ML-HSE06 predicts that Ir vacancy in IrSbSe (P213) (remark: further charges may be stable) has a transition level above valence band (+1/0) of 0.6 eV. ML-r2SCAN with HSE06 band edges predicts that carbon incorporated on the silicon sublattice in moly disilicide (P6₂22) (remark: further charges may be stable) has a transition level above valence band (+1/0) of 0.0 eV. ML-r2SCAN with HSE06 band edges predicts that H on N's site in C22H16N2O8 (P-1) (remark: further charges may be stable) has a transition level above valence band (+1/0) of 0.8 eV. ML-r2SCAN with HSE06 band edges gives a native gadolinium interstitial in Sr₄GdSn₁₁O₁₆ (P1) (remark: further charges may be stable) a transition level above valence band (+1/0) of 1.4 eV. ML-HSE06 predicts that Sn on In's site in InAlO3 (P63/mmc) (remark: further charges may be stable) has a transition level above valence band (+1/0) of 4.0 eV. ML-HSE06 gives interstitial S in ZnS (P63mc) (remark: further charges may be stable) a transition level above valence band (+1/0) of 0.6 eV. ML-HSE06 predicts that Ge on S's site in GeSiS4 (I-4) (remark: further charges may be stable) has a transition level above valence band (+1/0) of 1.4 eV. ML-r2SCAN+rVV10 with HSE06 band edges predicts that Cl on O's site in C20H14O2 (P-1) (remark: further charges may be stable) has a transition level above valence band (+1/0) of 1.3 eV. ML-HSE06 predicts that fluorine incorporated on the oxygen sublattice in C₁₁H₈AgN₅O₃ (Ama2) (remark: further charges may be stable) has a transition level above valence band (+1/0) of 0.4 eV. ML-HSE06 predicts that antimony on the titanium site in TiSbO₄ (C2/c) (remark: further charges may be stable) has a transition level above valence band (+1/0) of 1.7 eV. ML-r2SCAN with HSE06 band edges predicts that tungsten on the actinium site in Ac₂WO₆ (P2/c) (remark: further charges may be stable) has a transition level above valence band (+1/0) of 3.7 eV. ML-r2SCAN+rVV10 with HSE06 band edges predicts that iodine incorporated on the selenium sublattice in S₂Se (P6₃mc) (remark: further charges may be stable) has a transition level above valence band (+1/0) of 1.0 eV. ML-HSE06 gives a native oxygen interstitial in C₁₂H₁₁N₃O₅ (Cm) (remark: further charges may be stable) a transition level above valence band (+1/0) of 0.5 eV. ML-DD-RSH-CAM gives a missing sulfur atom in ordered Ra₂Sn₀.₅Si₀.₅S₄ (Pmc2₁) (remark: further charges may be stable) a transition level above valence band (+1/0) of 1.6 eV. ML-r2SCAN with HSE06 band edges gives nitrogen incorporated on the oxygen sublattice in ordered Sr₀.₇₅Ca₀.₂₅O (Cmmm) (remark: further charges may be stable) a transition level above valence band (+1/0) of 1.1 eV. ML-HSE06 predicts that a hydrogen interstitial defect in CrVO4-type aluminium orthophosphate (remark: further charges may be stable) has a transition level above valence band (+1/0) of 4.8 eV. ML-HSE06 gives F on Te's site in BeFeHgTe2Se2 (Pm) (remark: further charges may be stable) a transition level above valence band (+1/0) of 0.3 eV. ML-r2SCAN+rVV10 with HSE06 band edges gives chlorine incorporated on the sulfur sublattice in barium disulfide (C2/c) (remark: further charges may be stable) a transition level above valence band (+1/0) of 1.3 eV. ML-HSE06 gives dysprosium incorporated on the strontium sublattice in SrCa₂Pb₄S₇ (I4/mmm) (remark: further charges may be stable; 4f levels left out) a transition level above valence band (+1/0) of 1.5 eV. ML-HSE06 predicts that cobalt incorporated on the tin sublattice in Ca₂SnSe₄ (Pbam) (remark: further charges may be stable) has a transition level above valence band (+1/0) of 0.0 eV. ML-HSE06 predicts that iron incorporated on the scandium sublattice in scandium sesquiselenide (P1̄) (remark: further charges may be stable) has a transition level above valence band (+1/0) of 0.0 eV. ML-DD-RSH-CAM predicts that Se on Al's site in Al2GeSe (I-42d) (remark: further charges may be stable) has a transition level above valence band (+1/0) of 0.3 eV. ML-r2SCAN with HSE06 band edges predicts that Rh on Ge's site in GeO2 (Pnma) (remark: further charges may be stable) has a transition level above valence band (+1/0) of 1.5 eV. ML-r2SCAN with HSE06 band edges predicts that gold incorporated on the gallium sublattice in Rh2O3(II)-type gallium sesquioxide (remark: further charges may be stable) has a transition level above valence band (+1/0) of 1.9 eV. ML-r2SCAN+rVV10 with HSE06 band edges predicts that cadmium on the selenium site in ordered Mg₀.₄Cd₀.₆Se (I4̄m2) (remark: further charges may be stable) has a transition level above valence band (+1/0) of 1.7 eV. ML-r2SCAN+rVV10 with HSE06 band edges gives aluminum incorporated on the magnesium sublattice in spinel Er₂MgSe₄ (remark: further charges may be stable; 4f levels left out) a transition level above valence band (+1/0) of 2.2 eV. ML-HSE06 predicts that niobium incorporated on the silicon sublattice in MgSiAsP (Cc) (remark: further charges may be stable) has a transition level above valence band (+1/0) of 0.8 eV. ML-HSE06 predicts that sulfur on the nitrogen site in Li₈N₂S (I4₁md) (remark: further charges may be stable) has a transition level above valence band (+1/0) of 3.1 eV. ML-HSE06 gives barium incorporated on the potassium sublattice in K₅AuP₂ (P6₃/mmc) (remark: further charges may be stable) a transition level above valence band (+1/0) of 1.2 eV. ML-HSE06 predicts that Si on Ga's site in ScGa7N8 (Cm) (remark: further charges may be stable) has a transition level above valence band (+1/0) of 3.4 eV. ML-HSE06 gives interstitial C in C4H8N2OS (P21/c) (remark: further charges may be stable) a transition level above valence band (+1/0) of 1.4 eV. ML-r2SCAN with HSE06 band edges gives Cl on O's site in GaTaO4 (C2/m) (remark: further charges may be stable) a transition level above valence band (+1/0) of 4.6 eV.